Estimates only: a machine-learned model predicted what each named method would give, and no value below is a calculation or measurement. Some random noise has been added.

In the case of NiAl(110) on Si-ended 312 MAX-type Ti3SiC2(0001) with 3/4 ML of O between them (remark: this method has passed no lab check, and failed one on pairs that react), the work of separation (relaxed, with the impurity staying on whichever surface gives the lower energy) from ML-r2SCAN+rVV10 is 1.3 J/m².
For a system consisting of the Rh(111)/Ta-ended tungsten carbide-type TaN(0001) interface with P impurities at 3.8e14 cm⁻² (remark: not checked against measurements), the ML-r2SCAN relaxed adhesion energy (work per area to split the interface, minimized over which surface keeps the impurity) is 4.66 J/m2.
If ML-HSE06 is used for a single Pd atom replacing Sc adjacent to a single O vacancy in Sc2O3 (Ia-3) (remark: all defects neutral), the resulting pair binding energy is 1.99 eV.
Estimated best-site segregation energy (interface minus semiconductor interior) for N on the Si sublattice at an interface site in the HfGe/Si(111) stack (remark: an idealized interface) (ML-r2SCAN): -4.0 eV.
In the case of Ag(001) on SnO2(101) (rutile structure) with 0.25 ML of O where the two meet (remark: this method failed a lab check: a work of adhesion's change between two substrates), the interfacial work of separation from ML-r2SCAN+rVV10 is 1.8 J/m².
Using ML-HSE06, we find that the binding energy of the added interstitial for a monovacancy with three P substituted in its first shell in silicon after capturing interstitial Ni (remark: all defects neutral) is about 3.2 eV.
With exchange and correlation described by ML-HSE06, the neutral binding energy (referenced to the two isolated neutral defects, positive if pairing is favoured) for silicon containing one Fe atom in an interstitial position and Nb substituting for Si as nearest neighbours is 1.46 eV.
When the Sr_Si substitutional defect paired with the Mo-on-Si substitution at nearest-neighbour distance in Si is treated with ML-HSE06, the pair dissociation energy (energy needed to split the neutral pair into isolated neutral defects) is 2.7 eV.
System: interstitial Na where Al meets Si(111) (remark: an idealized interface); functional: ML-r2SCAN; segregation energy per atom (most stable interface position minus a position inside the semiconductor): about -2.3 eV.
Q: What is the ML-HSE06 defect-defect binding energy for the defect formed when a vacancy left by a missing O atom captures one Cu atom in an interstitial position in zircon, ZrSiO4 (remark: all defects neutral)? A: 3.3 eV.
Property: dopant segregation energy (positive if the dopant prefers the semiconductor interior to every interface site); system: C at an interstitial site placed at the Fe3Si-on-Si(111) interface (remark: an idealized interface); ML-r2SCAN value: about -1.9 eV.
Modelling the defect in Si (Fd-3m) made by adding the Pt interstitial to a vacancy decorated with four N on adjacent substitutional sites with ML-HSE06, one finds that the trapping energy (energy released when the neutral cluster binds one more neutral interstitial) is 0.5 eV.
Evaluating the work of separation after relaxation for Ag(111) deposited over a sheet density of 4.0e14 Cl atoms per cm² on ZrO2-ended cubic perovskite-type BaZrO3(001) (remark: not checked against measurements) with ML-r2SCAN gives about 0.3 J/m2.
